compound & symmetry & method & result \\
\hline
cadmium diarsenide & P4$_3$2$_1$2 & ML-r2SCAN, quasi-harmonic to first order & α$_V$/3 at room temperature (r2SCAN) 7.2 ppm/K \\
ordered Ta$_{0.6}$Nb$_{0.4}$ & I4/mmm & ML-DFT (r2SCAN) & orientation-averaged linear expansion coefficient α(300 K) 6.9 ppm/K \\
Al$_3$PtTa & Cmcm & ML-r2SCAN+rVV10, quasi-harmonic to first order & α$_V$/3 at room temperature (r2SCAN) 8.2 ppm/K \\
CCr$_2$ & Fd$\bar{3}$m & ML-DFT (r2SCAN) & orientation-averaged linear expansion coefficient α(300 K) 6.5 ppm/K \\